Estimated by a model fitted to DFT

Task: estimate the surrogate HSE06 result for the Lu_Si–O_C center in 4H-CSi [No. 186] (remark: shallow levels aren't counted).
Answer: transition level ε(0/-1) measured from the VBM 2.69 eV

Task: estimate the ML-predicted HSE06 result for the In_Hf–N_i center in m-HfO2 (remark: shallow levels aren't counted).
Answer: transition level ε(+1/0) measured from the VBM 2.34 eV

Task: estimate the ML-predicted HSE06 result for the Mn_Ga–Si_N center in wurtzite GaN (remark: shallow levels aren't counted).
Answer: transition level ε(+2/+1) measured from the VBM 0.68 eV

Q: What does ML-predicted r2SCAN give for N-vacancy-assisted migration of N-site Te in wurtzite AlN (charge state +2)?
A: The migration barrier is 4.83 eV.

Task: estimate the estimated HSE06 result for the P_O–S_O center in wurtzite BeO (remark: shallow levels aren't counted).
Answer: transition level ε(-1/-3) measured from the VBM 9.4 eV

Q: What does ML-HSE06 give for the Fe_i–Na_i center in quartz (O2Si) [No. 154] (remark: shallow levels aren't counted)?
A: The transition level ε(+2/+1) measured down from the CBM is 4.66 eV.

Q: What does estimated HSE06 give for Mo on Ga's site next to interstitial F in β-Ga2O3 [C2/m] (remark: shallow levels aren't counted)?
A: The transition level ε(0/-1) measured from the VBM is 3.62 eV.

Q: What does ML-HSE06 give for Be hopping between interstitial positions in rhombohedral LiO3Ta (charge state +2)?
A: The migration barrier is 1.04 eV.

Q: What does ML-predicted HSE06 give for the C_Si–In_Ge center in zinc-blende GeSi [No. 216] (ordered alloy structure)?
A: The pair binding energy (positive = bound) for neutral defects is 0.52 eV.

Task: estimate the estimated HSE06 result for the P_O–Sn_Al center in α-Al2O3 [No. 167] (remark: shallow levels aren't counted).
Answer: transition level ε(0/-2) measured from the VBM 6.43 eV

Task: estimate the ML-HSE06 result for the As_W–N_S center in tungstenite (S2W) [No. 194].
Answer: pair binding energy (positive = bound) for Fermi energy at the conduction band edge -0.58 eV

Task: estimate the surrogate HSE06 result for the Sb_Al–V_Al center in cubic AlAs (remark: shallow levels aren't counted).
Answer: transition level ε(0/-1) measured from the VBM 0.91 eV

Task: estimate the surrogate r2SCAN result for F-vacancy-assisted migration of F-site Cl in fluorite-type CaF2 (charge state +1).
Answer: migration barrier 1.53 eV

Q: What does surrogate HSE06 give for the Na_Si–Fe_i center in beta-N4Si3?
A: The pair binding energy (positive = bound) for (Na_Si-Fe_i) (q = -3) from Na_Si (q = -3) + Fe_i (q = 0) is 0.77 eV.

Task: estimate the estimated HSE06 result for the Sn_C–Li_i center in diamond (C).
Answer: pair binding energy (positive = bound) for neutral defects 1.37 eV

Task: estimate the ML-estimated HSE06 result for the B_Sn–Te_O center in rutile O2Sn.
Answer: pair binding energy (positive = bound) for (B_Sn-Te_O) (q = +5) from B_Sn (q = +1) + Te_O (q = +4) 4.84 eV